Estimates, from a fitted model

For each compound: ML-estimated atomic volume [Å³/atom]; ML-estimated heat of formation [eV per atom]
niobium nickel boride NbNiB4, 8.5, -0.53
Y3S7Te, 22, -1.62
ZrTiHg3Te2Cl10, 29, -1.25
TlCl0.95Br0.05O3, 17.2, -0.33
strontium titanium ruthenium oxide Sr4TiRuO8, 13.6, -2.92
PbSi2S2N2 (space group C2/c), 17.2, -0.82
Al9FeGe3N6 (space group R-3), 13.2, -0.86
Ni0.8Zn0.2GeF2O, 13.7, -1.95